| Formula | Symmetry | System | Theory | Remark | Result |
|---|---|---|---|---|---|
| HoAu3B2 | P6/mmm | - | ML-DFT-r2SCAN | - | plasma frequency 5.35 eV |
| SrY on amorphous ZrO2 | - | - | ML-DFT-r2SCAN | a learned potential made the glass; this method failed a lab check | effective work function 3.54 eV |
| K3Li(MoO4)2 | P-3m1 | - | ML-DFT-r2SCAN | - | mean electron mass 7.4 electron masses |
| UBi2 | P4/nmm | - | ML-r²SCAN+rVV10 | - | estimated band gap 0.00 eV |
| Ba3CdO4 | Pmmn | - | ML-r²SCAN+rVV10 | - | shear modulus 25.2 GPa |
| BiAsTeSeS | R3m | - | ML-DFT-r2SCAN | - | hole mass 0.42 m_e |
| La2AlSe5 | Pmc21 | (110) surface | ML-DFT-r2SCAN | - | work function 4.75 eV |
| K6Hf9TeAs9P12Pd28 | P1 | (010) surface | ML-r²SCAN+rVV10 | - | work function 3.48 eV |
| single-layer HfS2 supported on RuAl(110) | - | - | ML-r²SCAN+rVV10 with HSE06 band edges | this method failed a lab check | electron barrier 0.46 eV |
| P-3m1 Sb2Te(0001) on P21/c As2S3(010) | - | - | ML-r²SCAN+rVV10 | this method failed a lab check | work of separation 0.27 J/m² |
| monolayer MoSi2N4 on Sb(01-12) | - | - | ML-r²SCAN+rVV10 with HSE06 band edges | this method failed a lab check | electron barrier 0.47 eV |
| amorphous As24Ge26Si10Se16Ga24 | - | - | an ML model of a learned potential | - | density 4.67 g/cm³ |
| monolayer GaS on MoSi2(110) | - | - | ML-r²SCAN+rVV10 | - | unrelaxed work of separation 0.58 J/m² |
| GaP(110) [F-43m] covered by Pt(100) [Fm-3m] | - | - | ML-r²SCAN+rVV10 | this method failed a lab check | work of separation 3.26 J/m² |
| β-Al0.75In0.5Ga0.75O3/β-Ga2O3 heterostructure, pseudomorphic on β-Al0.5In0.25Ga1.25O3(001) | - | - | an ML model of a dielectric-dependent hybrid + spin-orbit coupling | this method failed a lab check | electron barrier from the first layer into the second -0.09 eV |
| I41/amd Mo2N(101) on Fm-3m CaF2(110) | - | - | ML-r²SCAN+rVV10 | this method failed a lab check | work of separation 1.16 J/m² |
| C6H4B2Cl6N2Se | C2/c | - | ML-DFT-r2SCAN | - | electronic permittivity by r2SCAN 3.23 |
| Tl8Tc7IO24 | I-43m | - | ML-DFT-r2SCAN | - | estimated band gap 0.05 eV |
| ZrCu2Ag2PtS4 | P1 | - | ML-r²SCAN+rVV10 | without LO-TO splitting | top optical phonon 387 cm⁻¹ |
| Li3AsO4 | C2/c | (100) surface, from the bulk band edges | ML-DFT-HSE06 | - | ionization potential 7.36 eV |
| Ca8Bi5S | P63mc | - | ML-r²SCAN+rVV10 | - | bulk modulus 37.2 GPa |
| WO(P2O7) | C2/m | N on O's site | ML-r²SCAN+rVV10 with HSE06 band edges | further charges may be stable | transition level above valence band (+1/0) 0.60 eV |
| ThZrV2HgO10 | I-4m2 | - | ML-DFT-r2SCAN | - | bulk modulus 144 GPa |
| Fe5Ag3H2O10 | P-1 | - | ML-DFT-r2SCAN | - | electronic permittivity 6.52 |